Surrogate-model predictions for materials that may not exist:

At the ML-r2SCAN+rVV10 level, a ZrSi2(010)/BaI2(100) junction (remark: this method failed a lab check) shows a work of separation of 0.8 J m⁻².

At the ML-r2SCAN level, tetragonal Os4NiZrSc2(101) surface (P4/mmm) shows a γ_surf of 2.4 J m⁻².

According to ML-r2SCAN, tetragonal Li4In2PAl (P-4m2) has an intrinsic resistivity at 300 K of 22 μΩ-cm.

At the ML-r2SCAN level, monoclinic Co2YLa2 (C2/c) shows an estimated bandgap of 0.0 eV.